# ML estimates for real and hypothetical materials (not first-principles results)

ML-r²SCAN+U gives orthorhombic C11H8O4 (space group #23) (at 300 K) a lattice thermal conductivity without isotope scattering of 1.7 W m⁻¹ K⁻¹.

ML-r²SCAN+rVV10 predicts that trigonal Mo2SnCuY2Se3 (space group #164) has an E_form of -0.9 eV per atom.

ML-r²SCAN+rVV10 predicts that orthorhombic SnHg2Au (space group #64) has a predicted E_g of 0.0 eV.

ML-DFT-r2SCAN predicts that a (32-1) slab of monoclinic trimagnesium diarsenate (space group #13) has an ionization energy of 7.5 eV.

ML-r²SCAN+rVV10 gives a-Te72Se25Sb3 (remark: a learned potential made the glass) a formation energy of 0.1 eV per atom.

ML-DFT-r2SCAN gives rhombohedral NbCu3TeSe3 (space group #160) (remark: without LO-TO splitting) a highest phonon wavenumber at q = 0 (without LO–TO splitting) of 314 cm^-1.

ML-r²SCAN+rVV10 predicts that 1T'-MoTe2 (001) on top of hexagonal Ti2AlC (0001) (remark: this method failed a lab check) has an ideal work of separation (W_sep) of 2.2 J/m2.

ML-r²SCAN+D3 predicts that amorphous Ga48Si7S45 (remark: a learned potential made the glass) has a formation energy of -0.6 eV per atom.

ML-DFT-r2SCAN predicts that rhombohedral Bi3GaYb4S12 (space group #166) has a high-frequency dielectric constant of 9.

ML-DFT-r2SCAN gives the (001) surface of Sr3CoNbN4 (space group P-42m) a work function φ of 1.8 eV.

ML-DFT-r2SCAN gives the K/AlGaN2 (000-1) metal-semiconductor junction an interfacial energy of 1.9 J/m2.

ML-DFT-HSE06 predicts that orthorhombic Zn2BaGe2O7 (space group #63) has a high-frequency dielectric constant of 3.0.

ML-r²SCAN+rVV10 gives monolayer PdS2 on a NiAl (110) electrode a work of separation without relaxation of 1.7 J/m2.

ML-r²SCAN with HSE06 band edges predicts that the PtCoO2/F-terminated diamond (110) metal-semiconductor junction (remark: this method failed a lab check) has a barrier height Φ_Bn of 1.8 eV.

ML-DFT-r2SCAN predicts that tetragonal NiCaGe (space group #129) has a modulus of rigidity (G) of 34 GPa.

ML-r²SCAN with HSE06 band edges gives a Si_Zr center in tetragonal Zr3SiO8 (space group #121) (in the growth that favours it most) (remark: further charges may be stable) a formation energy with the Fermi level at midgap of 1.5 eV.

ML-DFT-r2SCAN predicts that rhombohedral Zn15Mn2Ca2 (space group #166) has an E_form of -0.2 eV per atom.

ML-DFT-HSE06 gives Ag3InGeO5 (space group C2/m) a predicted E_g of 1.4 eV.

ML-r²SCAN+rVV10 predicts that C16H15FN2O4 (space group P-1) has an E_form of -0.3 eV per atom.

ML-DFT-r2SCAN predicts that a (10-11) slab of rhombohedral Nb4BN3 (space group #166) has a work function φ of 3.8 eV.

ML-r²SCAN+rVV10 gives a (010) slab of triclinic C14H12N4O5 (space group #2) an ionization energy of 5.6 eV.

ML-r²SCAN+rVV10 with HSE06 band edges gives rhombohedral BaSiF6 (10-10)/cubic HfO2 (111) a hole barrier from BaSiF6 into HfO2 of -3.2 eV.

an ML model of a learned potential gives a-Al2O3–SiO2–Ta2O5 (46.4 mol% Al2O3, 40 mol% SiO2, 13.6 mol% Ta2O5) a volumetric mass density of 3.7 g/cm³.

ML-r²SCAN+rVV10 with HSE06 band edges predicts that orthorhombic Si2N2O (110)/cubic RbI (100) has a hole barrier from Si2N2O into RbI of -0.4 eV.

ML-r²SCAN+rVV10 predicts that cubic Mo3Ge (100) on top of CdSb-type ZnAs (010) (remark: this method failed a lab check) has an ideal work of separation (W_sep) of 2.5 J/m2.

ML-DFT-r2SCAN gives iridium dissolved at low concentration in fcc elemental gallium a heat of solution with respect to the pure elemental solute of -0.9 eV.

ML-r²SCAN with HSE06 band edges predicts that a Va_O center in tetragonal Zn2AgBO4 (space group #121) (remark: further charges may be stable) has a (+/0) defect level above the top of the valence band of 1.3 eV.

ML-DFT-r2SCAN predicts that the (151) surface of Ba3Ca3GdSbTe8 (space group Cmmm) has a specific surface energy of 0.3 J/m2.

ML-r²SCAN+U predicts that Mn2Fe2Si5O14(OH) (space group P-1) has a modulus of rigidity (G) of 43 GPa.

ML-r²SCAN+U+rVV10 predicts that monoclinic Ga2MgI6Br2 (space group #12) has a conduction-band effective mass of 0.6 m0.

ML-r²SCAN+rVV10 gives CsC4O3SF9 (space group P21) a modulus of rigidity (G) of 6 GPa.

ML-DFT-r2SCAN predicts that hexagonal CrCa3Se5 (space group #193) has a predicted E_g of 0.0 eV.